# Output of a DFT surrogate (not calculations)

Within ML-r²SCAN+rVV10 with HSE06 band edges, orthorhombic BeSiN2(120) covered by hexagonal Os(10-10) (remark: this method failed a lab check) is found to have a Schottky barrier to the conduction band of 3.64 eV.
Within ML-r²SCAN+rVV10 with HSE06 band edges, hexagonal SrAgP(0001) covered by hexagonal Ti5Si3(10-10) (remark: this method failed a lab check) is found to have a Schottky barrier to the conduction band of 0.72 eV.
Within ML-r²SCAN+rVV10 with HSE06 band edges, hexagonal Si3N4(10-10) covered by cubic YNi2(110), coincidence cell 2 (remark: this method failed a lab check) is found to have a Schottky barrier to the conduction band of 3.28 eV.
Within ML-r²SCAN+rVV10 with HSE06 band edges, hexagonal BN(0001) covered by TiSi2(021) (Cmcm) (remark: this method failed a lab check) is found to have a Schottky barrier to the conduction band of 3.42 eV.
Within ML-r²SCAN+rVV10 with HSE06 band edges, hexagonal YInO3(10-10) covered by cubic Au(111) (remark: this method failed a lab check) is found to have a Schottky barrier to the conduction band of 1.33 eV.
cubic ZnSe(110) covered by orthorhombic ScGe2(010) was studied in ML-r²SCAN+rVV10 with HSE06 band edges (remark: this method failed a lab check), where its Schottky barrier to the conduction band equals 0.67 eV.
Within ML-r²SCAN+rVV10 with HSE06 band edges, cubic Si(100) covered by monoclinic ZrTe3(001) (remark: this method failed a lab check) is found to have a Schottky barrier to the conduction band of 0.54 eV.
cubic KZnF3(100) covered by tetragonal TiAl(101) was studied in ML-r²SCAN+rVV10 with HSE06 band edges (remark: this method failed a lab check), where its Schottky barrier to the conduction band equals 1.87 eV.
Within ML-r²SCAN+rVV10 with HSE06 band edges, cubic FeSi(100) covered by cubic PdAs2(100) (remark: this method failed a lab check) is found to have a Schottky barrier to the conduction band of 0.79 eV.
Within ML-r²SCAN+rVV10 with HSE06 band edges, cubic BP(100) covered by cubic VRh3(100), coincidence cell 2 (remark: this method failed a lab check) is found to have a Schottky barrier to the conduction band of 1.26 eV.
Within ML-r²SCAN+rVV10 with HSE06 band edges, Fm-3m TaC(100) on Fd-3m C(100) (remark: this method failed a lab check) is found to have a Schottky barrier to the conduction band of 4.38 eV.
Within ML-r²SCAN+rVV10 with HSE06 band edges, cubic ZnSe(110) covered by cubic Ag(111), coincidence cell 2 (remark: this method failed a lab check) is found to have a Schottky barrier to the conduction band of 0.94 eV.
orthorhombic AlInN2(010) [wurtzite (10-10)] covered by cubic HoRh(110) was studied in ML-r²SCAN+rVV10 with HSE06 band edges (remark: this method failed a lab check; 4f levels left out), where its Schottky barrier to the conduction band equals 0.56 eV.
hexagonal CaIn2P2(0001) covered by cubic La(111) was studied in ML-r²SCAN+rVV10 with HSE06 band edges (remark: this method failed a lab check), where its Schottky barrier to the conduction band equals 0.93 eV.
Within ML-r²SCAN+rVV10 with HSE06 band edges, cubic NaCl(100) covered by cubic PrCd(110) (remark: this method failed a lab check; 4f levels left out) is found to have a Schottky barrier to the conduction band of 1.31 eV.
Within ML-r²SCAN+rVV10 with HSE06 band edges, tetragonal BaWO4(001) covered by hexagonal V2GaC(0001), coincidence cell 3 (remark: this method failed a lab check) is found to have a Schottky barrier to the conduction band of 1.27 eV.
cubic BP(100) covered by tetragonal W5Si3(100) was studied in ML-r²SCAN+rVV10 with HSE06 band edges (remark: this method failed a lab check), where its Schottky barrier to the conduction band equals 1.13 eV.
Within ML-r²SCAN+rVV10 with HSE06 band edges, cubic SrSe(100) covered by hexagonal YSi2(10-11) (remark: this method failed a lab check) is found to have a Schottky barrier to the conduction band of 1.10 eV.
Within ML-r²SCAN+rVV10 with HSE06 band edges, orthorhombic Ca2Ga2O5(010) covered by cubic Co2MnSi(110) (remark: this method failed a lab check) is found to have a Schottky barrier to the conduction band of 0.89 eV.
P6/mmm MgB2(0001) on Fm-3m CeO2(111) was studied in ML-r²SCAN+rVV10 with HSE06 band edges (remark: this method failed a lab check), where its Schottky barrier to the conduction band equals 0.76 eV.
Within ML-r²SCAN+rVV10 with HSE06 band edges, GaSe(0001) (P-6m2) covered by hexagonal Os(0001) (remark: this method failed a lab check) is found to have a Schottky barrier to the conduction band of 0.60 eV.
P-6m2 TaN(10-10) on Fm-3m CaS(100), fit 2 was studied in ML-r²SCAN+rVV10 with HSE06 band edges (remark: this method failed a lab check), where its Schottky barrier to the conduction band equals 2.77 eV.
trigonal SrGeTeO6(11-20) covered by cubic Ag(100) was studied in ML-r²SCAN+rVV10 with HSE06 band edges (remark: this method failed a lab check), where its Schottky barrier to the conduction band equals 1.88 eV.
Within ML-r²SCAN+rVV10 with HSE06 band edges, Pm-3m TiIr3(100) on Fm-3m Li2Te(110), fit 2 (remark: this method failed a lab check) is found to have a Schottky barrier to the conduction band of 1.07 eV.
hexagonal MoS2(0001) covered by cubic TmTl(100) was studied in ML-r²SCAN+rVV10 with HSE06 band edges (remark: this method failed a lab check; 4f levels left out), where its Schottky barrier to the conduction band equals 0.58 eV.
Within ML-r²SCAN+rVV10 with HSE06 band edges, P6/mmm YGa2(0001) on R-3 CaPdF6(01-12) (remark: this method failed a lab check) is found to have a Schottky barrier to the conduction band of 0.94 eV.
cubic InP(110) covered by tetragonal ZrAl3(001), coincidence cell 4 was studied in ML-r²SCAN+rVV10 with HSE06 band edges (remark: this method failed a lab check), where its Schottky barrier to the conduction band equals 0.37 eV.
Within ML-r²SCAN+rVV10 with HSE06 band edges, orthorhombic Ag3PS4(100) covered by cubic HoS(100) (remark: this method failed a lab check; 4f levels left out) is found to have a Schottky barrier to the conduction band of 0.39 eV.
Fm-3m VN(100) on I4mm BaSrTi2O6(110) [perovskite (100)] was studied in ML-r²SCAN+rVV10 with HSE06 band edges (remark: this method failed a lab check), where its Schottky barrier to the conduction band equals 0.18 eV.
monoclinic AlNbO4(20-1) covered by cubic MgAg(100), coincidence cell 3 was studied in ML-r²SCAN+rVV10 with HSE06 band edges (remark: this method failed a lab check), where its Schottky barrier to the conduction band equals 0.68 eV.
orthorhombic BaTiO3(100) covered by tetragonal ZrAl3(001) was studied in ML-r²SCAN+rVV10 with HSE06 band edges (remark: this method failed a lab check), where its Schottky barrier to the conduction band equals 0.29 eV.
orthorhombic Bi2GeO5(100) covered by cubic Pt(100) was studied in ML-r²SCAN+rVV10 with HSE06 band edges (remark: this method failed a lab check), where its Schottky barrier to the conduction band equals 1.09 eV.